Machine-learning estimates, not calculations

Fm-3m PtIn2(111) on P21/m ZrTe3(001) was studied in ML-r2SCAN+rVV10, where its work of separation equals 0.8 J/m². P63/mmc C(0001) on Fd-3m LiZn(100) was studied in ML-r2SCAN+rVV10, where its work of separation equals 0.56 J/m². R3̄m TlBiS₂ (101̄4)/F4̄3m ZrCoBi (110) was studied in ML-r2SCAN+rVV10, where its work of separation equals 1.36 J/m². Fm3̄m Al (100)/R3̄m KNdS₂ (101̄4) was studied in ML-r2SCAN+rVV10 (remark: this method failed a lab check: work of separation), where its work of separation equals 0.61 J/m². P6₃/mmc Ti₂AlN (0001)/Pm3̄m YZn (111) was studied in ML-r2SCAN+rVV10, where its work of separation equals 3.58 J/m². Within ML-r2SCAN+rVV10, Fd3̄m SrPd₂ (100)/I4/mmm BaO₂ (001) (remark: this method failed a lab check: work of separation) is found to have a work of separation of 2.04 J/m². Fm-3m BaF2(111) on P-3m1 MgI2(0001) was studied in ML-r2SCAN+rVV10, where its work of separation equals 0.25 J/m². P6/mmm YbSi₂ (112̄0)/R3m Sb₂TeSe₂ (0001) was studied in ML-r2SCAN+rVV10 (remark: this method failed a lab check: work of separation), where its work of separation equals 0.62 J/m². C2/m Pt₃Si (101̄)/Pm3̄m ScPt₃ (100) was studied in ML-r2SCAN+rVV10, where its work of separation equals 3.58 J/m². Within ML-r2SCAN+rVV10, P6₂22 NbSi₂ (101̄0)/Fm3̄m Fe₃Al (110) is found to have a work of separation of 3.56 J/m². Within ML-r2SCAN+rVV10, P3₁21 GeO₂ (101̄1)/I4/mmm Ca₄Bi₂O (001) is found to have a work of separation of 1.6 J/m². Within ML-r2SCAN+rVV10, Fm3̄m Pd (111)/Pnma TaVO₅ (101) (remark: this method failed a lab check: work of separation) is found to have a work of separation of 0.75 J/m². R3̄m PtCoO₂ (011̄2)/P4̄m2 AlInAs₂ (001) [zincblende (100)] was studied in ML-r2SCAN+rVV10 (remark: this method failed a lab check: work of separation), where its work of separation equals 1.08 J/m². Pm-3n Nb3Sn(110) on Pm-3m TmMg(110) was studied in ML-r2SCAN+rVV10, where its work of separation equals 3.1 J/m². C2/m TaSb₂ (201̄)/Pbcn V₂C (110) was studied in ML-r2SCAN+rVV10, where its work of separation equals 3.31 J/m². Pbca PdSe₂ (001)/Pnma YCuS₂ (100) was studied in ML-r2SCAN+rVV10, where its work of separation equals 0.42 J/m². Within ML-r2SCAN+rVV10, Pbam Ru₅Si₃ (100)/Fm3̄m Ag (110) is found to have a work of separation of 2.62 J/m². Fm3̄m LiBr (100)/P1̄ CaGe₂O₅ (010) was studied in ML-r2SCAN+rVV10, where its work of separation equals 0.53 J/m². Within ML-r2SCAN+rVV10, I41/a ZrGeO4(112) on I-42d ZnSnSb2(101) is found to have a work of separation of 0.96 J/m². Pbcn FeAl₃Si₂ (001)/Fm3̄m LiBr (100) was studied in ML-r2SCAN+rVV10 (remark: this method failed a lab check: work of separation), where its work of separation equals 0.37 J/m². Within ML-r2SCAN+rVV10, P6/mmm FeSn (101̄0)/P6₃mc PbI₂ (0001) (remark: this method failed a lab check: work of separation) is found to have a work of separation of 0.26 J/m². Within ML-r2SCAN+rVV10, R3̄c Ni₃C (112̄3)/P3̄m1 Rb₂PtC₂ (101̄0) (remark: this method failed a lab check: work of separation) is found to have a work of separation of 0.71 J/m². Within ML-r2SCAN+rVV10, Fd3̄m YNi₂ (111)/P4̄m2 AlInAs₂ (001) [zincblende (100)] (remark: this method failed a lab check: work of separation) is found to have a work of separation of 3.01 J/m². Within ML-r2SCAN+rVV10, Fm-3m PtIn2(111) on C2/m MnPS3(001) (remark: this method failed a lab check: work of separation) is found to have a work of separation of 0.39 J/m².